Surrogate-model predictions

crystal & functional & work of separation per unit area [J/m^2] \\
\hline
NbSe$_{2}$(0001) with a Ta$_{3}$Al$_{2}$C(100) overlayer & surrogate r2SCAN+rVV10 & 1.88 \\
NaHoS$_{2}$(10$\bar{1}$4) with a GaSb(110) overlayer & surrogate r2SCAN+rVV10 & 0.35 \\